Surrogate-model predictions

surrogate HSE06 run on monoclinic HfO2, pair made of tantalum incorporated on the hafnium sublattice and cadmium incorporated on the hafnium sublattice finished: complex binding energy (positive means attraction) for Cd_Hf′′ + Ta_Hf^× ⇌ (Cd_Hf–Ta_Hf)′′ = 0.17 eV